A fitted model's guesses for real and hypothetical materials (not simulated directly)

Compound, Symmetry, Theory, Result
cubic Li2Sn2O3, "I2_13, no. 199", ML-r2SCAN, r2SCAN high-frequency relative permittivity 5.9
orthorhombic K2MnTe2, "Ibam, no. 72", ML-r2SCAN and r2SCAN+rVV10, high-frequency dielectric constant 4.3